# Output of a DFT surrogate for real and hypothetical materials (not simulated directly)

| Crystal | Method | Remark | Electron barrier from the first layer into the second [eV] |
|---|---|---|---|
| In$_x$Al$_{1-x}$Sb (x = 0.5)/MgSe$_{1-x}$Te$_x$ (x = 0.6875) heterojunction, strained to In$_{0.625}$Al$_{0.375}$Sb (001) | ML-HSE06 + spin-orbit coupling | this method failed a lab check | 0.4 |
| Al$_x$Ga$_{1-x}$As (x = 0.5)/In$_{0.3125}$Al$_{0.25}$Ga$_{0.4375}$P heterojunction, strained to GaAs (001) | ML-HSE06 + spin-orbit coupling | this method failed a lab check | -0.2 |